Estimates for ideal, clean interfaces

film of orthorhombic Cu3Ge(001) on orthorhombic Pd7Se4(110)
functional: ML-r2SCAN+rVV10
work of separation (WoS): 2.28 J/m2

film of β′-TaRu(101) on cubic BaF2(111)
functional: ML-r2SCAN+rVV10
remark: this method failed a lab check: work of separation
work of separation (WoS): 1.07 J/m2

film of trigonal AlPO4(10-10) on monoclinic TaON(100)
functional: ML-r2SCAN+rVV10
work of separation (WoS): 1.43 J/m2

P6/mmm MgB2(10-10) on F-43m NdPdBi(110)
functional: ML-r2SCAN+rVV10
remark: this method failed a lab check: work of separation
work of separation (WoS): 2.51 J/m2